Machine-learning estimates, not calculations

According to estimated HSE, a pair made of a S-on-O substitution and a Zn-on-Si substitution (SO–ZnSi) in sinoite (disilicon dinitride oxide) (remark: shallow levels aren't counted) has an ε(+2/+1) − E_v of 1.13 eV.
At the estimated HSE level, O on Si's site next to interstitial Li in 4H-SiC (P63mc) shows an E_b ((O_Si-Li_i)^{-1} formed from O_Si^{-2} + Li_i^{+1}, energy released on pairing) of 3.12 eV.